Estimated by a model fitted to DFT

With ML-estimated HSE06 hybrid DFT, we obtain for a complex of a substitutional indium impurity at the hafnium site and a substitutional lanthanum impurity at the hafnium site in hafnia (HfO2) (space group Pca2_1) (remark: shallow levels aren't counted) a transition level below conduction band (+1/0) of 5.56 eV. Calculations on Hf on Zn's site next to Nb on Zn's site in InGaZnO4 (space group P2/m) (an ordered alloy) with surrogate HSE06 hybrid DFT (remark: shallow levels aren't counted) yield a transition level above valence band (+5/+4) of 1.72 eV. Calculations on a vacancy of Zr next to interstitial vanadium (V, which isn't a vacancy) in monoclinic ZrO2 (space group P21/c) with ML-estimated HSE06 hybrid DFT (remark: shallow levels aren't counted) yield a transition level above valence band (+3/+2) of 0.67 eV. Calculations on a complex of a substitutional magnesium impurity at the aluminum site and nickel in an interstitial position in aluminum nitride (AlN) with ML-estimated HSE06 hybrid DFT yield a binding energy (positive if they attract) (Mg_Al(-1) + Ni_i(0) → Mg_Al–Ni_i(-1)) of 0.27 eV. With ML-predicted HSE06 hybrid DFT, we obtain for a complex of a substitutional arsenic impurity and manganese in an interstitial position in silicon (Si) a binding energy (positive if they attract) (As_Si(+1) + Mn_i(0) → As_Si–Mn_i(+1)) of 0.08 eV. With ML-estimated HSE06 hybrid DFT, we obtain for Sn on Si's site next to interstitial C in 4H-SiC (space group P63mc) a binding energy (positive if they attract) (Sn_Si(0) + C_i(0) → Sn_Si–C_i(0)) of -0.09 eV. Calculations on Sc on Ga's site next to interstitial N in wurtzite GaN (space group P63mc) with ML-estimated HSE06 hybrid DFT yield a binding energy (positive if they attract) (Fermi level at mid-gap) of 0.21 eV. With estimated HSE06 hybrid DFT, we obtain for a complex of a substitutional silver impurity at the hafnium site and a substitutional scandium impurity at the hafnium site in hafnon (hafnium orthosilicate) a binding energy (positive if they attract) (Ag_Hf(0) + Sc_Hf(0) → Ag_Hf–Sc_Hf(0)) of 0.47 eV.